formula, symmetry, functional, average electron effective mass [mₑ]
Ba₁₈Ca₇TiAs₁₈, Ibam, ML-r²SCAN+rVV10, 1.53
K5Tb3Pu2Se20, P-1, ML-r²SCAN+rVV10, 11.1
C₈H₁₈Cd₂Br₄N₂O₆, P2₁/c, ML-r²SCAN+rVV10, 1.02
KCuZnTiS₄, Ama2, "ML-HSE06 with spin-orbit coupling where it matters, over all directions", 3.1
C₂₆H₃₆N₂O₂, P1̄, ML-r²SCAN+rVV10, 6.4
RbAgTe₂P₂O₁₀, Cm, ML-DFT-r2SCAN, 1.60
K₃PaF₈, I4/mmm, ML-DFT-r2SCAN, 42
Na2Ni3Cl8, R-3m, ML-r²SCAN+U+rVV10, 6.3
Cu3HfO5, P1, "ML-r²SCAN, without spin-orbit coupling, over all directions", 4.3
HgGa₂O₄, Fd3̄m, "ML-HSE06 with spin-orbit coupling where it matters, over all directions", 0.191
KYGeS₃, P2₁/m, ML-r²SCAN+rVV10, 0.49
Sr₃Al₂As₄, Pnnm, ML-DFT-r2SCAN, 0.34